Machine-learning estimates, not calculations

compound  functional  remark  work of separation [J/m²]
bcc potassium(100) deposited on orthorhombic perovskite sodium magnesium fluoride (010)  ML-r²SCAN+rVV10  this method failed a lab check: work of separation  0.33
P63/mmc AuSn(10-10) on Fm-3m SrS(100)  ML-r²SCAN+rVV10  this method failed a lab check: work of separation  0.68